- Al$_2$Te$_2$S(11$\bar{2}$0) slab [No. 169]: ML-r2SCAN+rVV10 valence band maximum below the vacuum level 5.89 eV
- RbLiZn$_2$AsP [No. 156]: ML-r2SCAN+rVV10 conduction-band effective mass 0.161 m₀
- Sn-doped Ti at 750 K: ML-r²SCAN ΔG$_{seg}$ (bulk → GB) -0.23 eV
- AgMo(PO$_4$)F$_2$ [No. 14], silver vacancy, at the allowed chemical potentials that minimize its formation energy: ML-r2SCAN with HSE06 band edges (remark: further charges may be stable) defect formation energy E^f for a mid-gap Fermi level 0.40 eV